compound & symmetry & system & functional & remark & result \\
\hline
Au(110)/Zr2N2S(0001) stack & - & - & ML-r²SCAN+rVV10 with HSE06 band edges & this method failed a lab check & Φ_Bn 0.11 eV \\
AlGaN2(000-1)–W interface & - & - & ML-r²SCAN with HSE06 band edges & this method failed a lab check & Φ_Bn 1.82 eV \\
Bi(0001)/ZnAs2(100) stack & - & - & ML-r²SCAN+rVV10 with HSE06 band edges & this method failed a lab check & Φ_Bn 0.59 eV \\
Ge(SO4)2·2H2O & P21/c & at 300 K & ML-r2SCAN & - & κ_L (isotopically pure) 1.96 W/m·K \\
orthorhombic Pd40Zn6Mg4S5 & Pmm2, no. 25 & - & ML-r2SCAN & - & enthalpy of formation -0.39 eV atom⁻¹ \\
Hf0.6Ho0.4O1.31N0.33/4H-SiC interface & - & - & ML-r²SCAN with hybrid band edges & a learned potential made the glass; this method failed a lab check; 4f levels left out & electron tunneling barrier 0.22 eV \\
rhombohedral IrZn & R-3m, no. 166 & - & ML-r2SCAN & - & enthalpy of formation -0.15 eV atom⁻¹ \\
amorphous Hf0.9Sr0.1O1.9 on GaN & - & - & ML-r²SCAN with hybrid band edges & a learned potential made the glass; this method failed a lab check & electron tunneling barrier 1.97 eV \\
monolayer PdSe2 on Ni(100) & - & - & ML-r²SCAN+rVV10 with HSE06 band edges & this method failed a lab check & Φ_Bn 1.03 eV \\
SiGe(100)–HfRh3 interface & - & - & ML-r2SCAN & - & interface energy per unit area -0.52 J/m² \\
Sc3IrO6 & R-3 & C on O's site & an ML model of the study of a defect (r²SCAN, against HSE06's band edges) & further charges may be stable & defect formation energy at mid-gap under the most favorable growth conditions 6.99 eV \\
tetragonal Mo2W3Cu5Sr10O30 & I4/m, no. 87 & - & ML-r2SCAN & - & m_h* 2.85 mₑ \\
Re in Cu at 700 K & - & - & ML-r2SCAN & - & grain-boundary segregation free energy ΔG_seg -0.26 eV \\
orthorhombic Sr2SiS4 & Pnma, no. 62 & - & ML-r²SCAN+rVV10 & - & low-frequency dielectric constant 7.9 \\
cubic trisilicon tetranitride (Si3N4) & Fd-3m, no. 227 & Al on the Si site, in the growth environment that most promotes this defect & ML-r²SCAN with HSE06 band edges & further charges may be stable & formation energy ΔE_f with the Fermi level at the center of the bandgap 0.86 eV \\
melt-quenched amorphous B95H5 (mass density 3.389 g cm⁻³) & - & - & ML-r²SCAN+rVV10 & a learned potential made the glass & modulus of elasticity 670 GPa \\